| compound | symmetry | method | predicted electronic band gap [eV] |
|---|---|---|---|
| SrAuO2 | C2/m | ML-DD-r2SCANH with spin-orbit coupling | 3.3 |